ML-r2SCAN and r2SCAN+rVV10 gives CsNaS in P4/nmm a refractive index n of 1.89.
ML-r2SCAN gives Zr2PdPtCu2Zn2 in P-4m2 a second-order elastic constant C66 of 4.6 GPa.
ML-r2SCAN+U gives Mn₂TiO₄ in Pbam (T = 300 K) a percentage contribution of tunneling to thermal conductivity of 15.8.
ML-r2SCAN predicts that La₄NiPd₃ in Pmm2 has an interband contribution to ε2 at 1.5 eV of 18.2.
ML-r2SCAN gives SrSnTeO₆ in P312 a max. longitudinal piezo coefficient d of 1.5 pC/N.
ML-r2SCAN+U gives Fe3VSn2(PO4)6 in R3 a transverse sound velocity of 3.43 km/s.
ML-r2SCAN gives Ti4Cu3Sn3Ru15 in P1 a θD (from mean phonon frequency) of 339 K.
ML-r2SCAN predicts that Sc₂RhPtSi₂ in P6̄m2 has an intensity reflection coefficient at 650 nm of 49.6 %.
ML-r2SCAN predicts that HfTiPdCu in P4mm has a magnetic moment of 0.000 μB/atom.
ML-r2SCAN+rVV10 gives cubic YRh₂(100)/cubic NbC(100) a contact potential difference of 0.45 eV.
ML-r2SCAN predicts that Ba₂Ti₁₁O₂₄ in P1 has a predicted band gap volume deformation potential of -1.52 eV.
ML-r2SCAN predicts that Hf₂In₄CuSn₂Pt₆ in P3̄1m has an interband contribution to ε2 at 1 eV of 28.7.